Surrogate-model predictions

According to ML-predicted HSE06, beryllium at an aluminum site next to the aluminum vacancy in α-Al2O3 (remark: shallow levels aren't counted) has a +3/+2 ionization level above the VBM of 0.02 eV.
At the ML-HSE06 level, a nearest-neighbor pair of a vacant O site and P in place of one O atom in low quartz (SiO2) (remark: shallow levels aren't counted) shows a thermodynamic charge transition level (+1/0) from the valence band of 4.01 eV.
According to surrogate HSE06, Ni at a site normally held by Hf and Lu substituting for Hf on neighbouring sites in monoclinic HfO2 (remark: shallow levels aren't counted) has a transition level above valence band (-1/-2) of 1.83 eV.
At the ML-estimated HSE06 level, the Ge_Y-In_Y complex in cubic Y2O3 (Ia-3) (remark: shallow levels aren't counted) shows a transition level above valence band (-1/-2) of 5.13 eV.
According to ML-HSE06, a complex of Fe at a Ga site and a Cu interstitial in α-GaN (remark: shallow levels aren't counted) has a +2/+1 ionization level above the VBM of 0.73 eV.
According to ML-estimated HSE06, a complex of a W atom occupying a Zr site and Y on the Zr site in ZrSiO4 (I41/amd) (remark: shallow levels aren't counted) has a (+1/0) level measured from the valence band maximum of 3.32 eV.
According to surrogate HSE06, a B atom occupying a Be site beside a B atom occupying a Be site in bromellite (BeO) (remark: shallow levels aren't counted) has a -4/-5 level, VBM-referenced of 9.47 eV.
According to ML-predicted HSE06, silicon replacing a nitrogen atom next to substitutional titanium on the aluminum sublattice in wurtzite AlN (remark: shallow levels aren't counted) has a thermodynamic -1/-2 level above the valence band of 5.54 eV.
According to surrogate HSE06, Nb on Ga's site next to a vacancy of O in crystalline InGaZnO4, with Ga and Zn ordered in rows (remark: shallow levels aren't counted) has a +4/+2 level relative to the VBM of 1.97 eV.
At the estimated HSE06 level, the S_Se-Cu_i complex in zinc-blende ZnSe (F-43m) (remark: shallow levels aren't counted) shows a ε(+1/-1) − E_V of 2.29 eV.
According to estimated HSE06, a missing strontium atom beside a silicon atom occupying an oxygen site in tetragonal SrTiO3 (remark: shallow levels aren't counted) has a +2/0 charge-state transition energy above the VBM of 2.52 eV.
According to surrogate HSE06, Be on Al's site next to interstitial Mn in zinc-blende AlAs (F-43m) (remark: shallow levels aren't counted) has a +1/0 thermodynamic level (from VBM) of 0.92 eV.
At the estimated HSE06 level, a complex of a Ge vacancy and an extra, interstitial Fe atom in rutile GeO2 (remark: shallow levels aren't counted) shows a location of ε(+1/0) above the valence band edge of 1.08 eV.
At the ML-predicted HSE06 level, a complex of Ag in place of one Hf atom and Sb replacing a Hf atom in zircon-type HfSiO4 (remark: shallow levels aren't counted) shows a -1/-2 ionization level above the VBM of 1.87 eV.
At the ML-predicted HSE06 level, a nearest-neighbor pair of a potassium atom at an interstitial site and tin in place of one calcium atom in CaF2 (Fm-3m) (remark: shallow levels aren't counted) shows a thermodynamic +1/-1 level above the valence band of 7.73 eV.
At the ML-HSE06 level, a complex of a Fe interstitial and a Ni interstitial in diamond (remark: shallow levels aren't counted) shows a 0/-1 ionization level above the VBM of 4.65 eV.
At the ML-predicted HSE06 level, a pair made of Cu at an interstitial site and vanadium at an interstitial site in monoclinic Ga2O3 (remark: shallow levels aren't counted) shows a transition level above valence band (0/-1) of 4.14 eV.
At the ML-estimated HSE06 level, O on Zr's site next to Y on Zr's site in Hf0.5Zr0.5O2 in hafnia's polar orthorhombic form, with Hf and Zr in alternate (001) planes (remark: shallow levels aren't counted) shows a 0/-1 level, VBM-referenced of 1.58 eV.
According to surrogate HSE06, the nearest-neighbour pair of K at an interstitial site and one Na atom in place of a host Ga atom in zinc-blende GaAs (remark: shallow levels aren't counted) has a 0/-1 charge-state transition energy above the VBM of 0.06 eV.
According to surrogate HSE06, one P atom in place of a host Zr atom directly beside the Ge-on-Zr substitution in monoclinic ZrO2 (remark: shallow levels aren't counted) has a location of ε(+1/-1) above the valence band edge of 3.56 eV.
At the ML-predicted HSE06 level, the Sc_Sn-Si_Sn pair in litharge-type SnO (remark: shallow levels aren't counted) shows a (+1/-1) level measured from the valence band maximum of 0.31 eV.
At the ML-estimated HSE06 level, the first-neighbour pair formed by C on the O sublattice and the Cl-on-O substitution in B1 MgO (remark: shallow levels aren't counted) shows a 0/-1 ionization level above the VBM of 3.78 eV.
According to ML-estimated HSE06, the 1NN complex of Zr at a site normally held by Zn with I substituting for O in wurtzite ZnO (remark: shallow levels aren't counted) has a thermodynamic charge transition level (+3/+1) from the valence band of 2.41 eV.
At the ML-estimated HSE06 level, a complex of an extra, interstitial Co atom and an extra, interstitial H atom in zinc-blende GaP (remark: shallow levels aren't counted) shows a +2/0 thermodynamic level (from VBM) of 0.65 eV.
According to ML-estimated HSE06, a complex of a N_S substitution and Sc replacing a Mo atom in 2H-MoS2 (P63/mmc) (remark: shallow levels aren't counted) has a -2/-3 thermodynamic level (from VBM) of 1.26 eV.
At the ML-estimated HSE06 level, a complex of an extra H atom between lattice sites and the Cl_Si substitutional defect at nearest-neighbour separation in diamond cubic Si (Fd-3m) (remark: shallow levels aren't counted) shows a ε(+2/+1) referenced to the valence band edge of 0.62 eV.
At the ML-estimated HSE06 level, the S-on-N substitution and substitutional Ti on the Si site side by side in β-Si3N4 (remark: shallow levels aren't counted) shows a transition level above valence band (+1/0) of 2.6 eV.
At the estimated HSE06 level, Nb on C's site next to P on Si's site in 4H-SiC (remark: shallow levels aren't counted) shows a transition level above valence band (+1/0) of 2.36 eV.
According to estimated HSE06, As at a site normally held by S and substitutional Se on the S site side by side in zinc-blende ZnS (remark: shallow levels aren't counted) has a transition level above valence band (0/-1) of 1.01 eV.
At the estimated HSE06 level, a complex of substitutional Fe on the B sublattice and Si substituting for B in h-BN (remark: shallow levels aren't counted) shows a transition level above valence band (-1/-2) of 4.55 eV.
According to estimated HSE06, the 1NN complex of the N interstitial with Sn substituting for Si in zinc-blende SiGe (an ordered alloy) (remark: shallow levels aren't counted) has a transition level above valence band (0/-1) of 0.59 eV.
At the ML-predicted HSE06 level, substitutional Ni on the La sublattice paired with a Be interstitial in hexagonal La2O3 (remark: shallow levels aren't counted) shows a transition level above valence band (+2/+1) of 0.83 eV.